Learned estimates of DFT results for known or invented materials.

ML-DFT-r2SCAN run on Mg₂Zr₂N₃ (C2/m), (311̄) face finished: surface energy per unit area = 1.2 J m-2
ML-r²SCAN+rVV10 run on Bi(0001) on YPO4(100) (zircon structure) (remark: this method failed a lab check) finished: reversible work per unit area to separate the interface into two free surfaces = 0.3 J m-2
ML-DFT-r2SCAN run on Hg in the Ru matrix (T = 450 K) finished: intergranular segregation free energy = -0.9 eV
ML-HSE06 with spin–orbit coupling run on In0.25Ga0.75As/In0.125Al0.5Ga0.375As0.25Sb0.75 on GaAs(001) (remark: this method failed a lab check) finished: valence band lineup (In₀.₂₅Ga₀.₇₅As measured from In₀.₁₂₅Al₀.₅Ga₀.₃₇₅As₀.₂₅Sb₀.₇₅) = -0.7 eV